| formula | space group | functional | remark | result |
|---|---|---|---|---|
| amorphous Ge–As–Se (36 at.% Ge, 34 at.% As and 30 at.% Se) | - | ML-r2SCAN+rVV10 | a learned potential made the glass | modulus of elasticity in tension 33.8 GPa |
| cubic Y₂PdGa₆ | Fm3̄m | ML-r²SCAN | - | estimated electronic band gap 0.00 eV |
| Sn(100) contact to monolayer Bi₂Te₃ | - | ML-r2SCAN+rVV10 | - | Wad (unrelaxed) 0.40 J m-2 |
| PbSnS3 | P21/c | ML-r2SCAN+rVV10 | - | estimated electronic band gap 1.70 eV |